Estimates, from a fitted model

# ML-estimated bulk modulus [GPa]; ML-estimated Debye temperature [K]; ML-estimated melting point [kelvins]
IrO₈W₂ is 127 326 1411
BrNd5P2S10 is 57 269 1474
SrI₁.₉Br₀.₁O₆ is 35.0 234 922
FeGe₃NaO₈ is 85 432 1335
nickel pernitride is 208 632 1238
Cr₂Er is 93 281 1607
Nb₃.₅₆Ge₀.₄₄ is 180 308 2135
PdRh0.7Ir0.3P is 197 303 1517
MnPPd (#189) is 113 271 1242
Tb2Ge4N6C is 118 442 1520
Fe₂InMn is 101 306 1396
Fe₂O₈SrTe₂ (#15) is 61 318 1251
Mo₆NdTe₈ (#148) is 60 207 1538
SRh2 is 190 349 1525
ErO₈RbS₂ is 40.1 320 1167
BaNb₈O₂₁ is 156 435 1660
Mg₂O₇Os₂ is 179 540 1688
Fe₂NbO₈Ta is 200 502 1813
Eu₀.₄Gd₀.₆Bi₂ is 48.5 140 1185
Fe₂Li₄O₅ is 107 593 1365
CaGe₂Ti₂ is 82 359 1777
LaSr is 18.0 150 1130
BSi₂Zr₆ is 131 420 2325
C₄Ir is 250 567 1903